Machine-learning estimates, not calculations

We ran surrogate HSE06 on Lu atom at an interstitial site in charge state +3 in TiO2 (rutile) and found that its migration barrier is 1.67 eV.
When the interstitial Bi atom, q = +1 in ZrO2 (P42/nmc) (tetragonal) is calculated with estimated r2SCAN, the migration energy is 1.37 eV.
When the Ti_Zn-V_Zn pair, q = 0 in ZnS (F-43m) (zinc-blende) is calculated with surrogate HSE06, the migration enthalpy is 1.55 eV.
We ran ML-predicted r2SCAN on vacancy-assisted Ni on Ga sites (with V_Ga), q = -2 in GaP (F-43m) (zinc-blende) and found that its kinetic barrier to long-range diffusion is 2.15 eV.
We ran surrogate r2SCAN on P on O moving with a neighbouring V_O with charge 0 in α-Al2O3 and found that its migration enthalpy is 3.8 eV.
When Ta in interstitial configuration with charge +1 in HfSiO4 (I41/amd) (zircon-type) is calculated with estimated r2SCAN, the diffusion barrier is 0.69 eV.
When Ru_N–V_N pair in ZrN (rock-salt) is calculated with ML-estimated r2SCAN, the diffusion barrier is 3.95 eV.
When O_Te–V_Te pair in the -2 charge state in CdTe (zinc-blende) is calculated with ML-predicted r2SCAN, the diffusion barrier is 1.88 eV.
When Ca on interstitial sites in the +2 charge state in YF3 (Pnma) (orthorhombic) is calculated with ML-predicted r2SCAN, the migration enthalpy is 1.58 eV.
When mobile interstitial W in the +4 charge state in SiC (F-43m) (3C) is calculated with ML-estimated HSE06, the long-range migration barrier is 2.62 eV.